Neural-network predictions for real and hypothetical materials (not simulated directly):

Crystal, Space group, System, Functional, γ_surf [J m⁻²]
DyZn7Au4, Cmmm, (081) surface, ML-RPBE, 0.78
hexagonal Y3Nb2Bi3(10-10) surface, P63/mcm, -, ML-r²SCAN+rVV10, 1.07
MnRh3, Pm-3m, (211) surface, ML-r2SCAN meta-GGA, 2.33
W4AuC2, Cmcm, (131) surface, ML-DFT (PBEsol), 2.43
trigonal TlMg2GeO3(PO4), P-3, (0001)-oriented surface, ML-r²SCAN+U+rVV10, 0.27
triclinic La12Fe20O47S(112) surface, P1, -, ML-r2SCAN meta-GGA, 1.10
monoclinic LiAgCoSnSe4(10-1) surface, Pm, -, ML-r2SCAN meta-GGA, 0.35
trigonal CuBe4O4F(11-20) surface, P3m1, -, ML-r2SCAN meta-GGA, 1.27